Surrogate-model predictions

ML-HSE predicts that a Se–Sn defect pair (SeO–SnHf) in m-hafnium oxide has a pair binding energy (neutral defects, energy cost of separating the pair) of 0.61 eV.
ML-estimated HSE gives Re on Al's site next to interstitial Be in theta-Al2O3 in C2/m a pair binding energy (Re_Al′ + Be_i^{×} ⇌ (Re_Al–Be_i)′, energy cost of separating the pair) of 0.95 eV.
ML-predicted r²SCAN predicts that Ta_i diffusion in β-gallium oxide (4+ charge state) has a migration barrier of 1.43 eV.
surrogate HSE gives a C–Ca defect pair (CO–CaHf) in monoclinic HfZrO4 (HZO) in Pc (ordered alloy) a pair binding energy (C_O^{••••} + Ca_Hf′′ ⇌ (C_O–Ca_Hf)^{••}, energy cost of separating the pair) of 1.88 eV.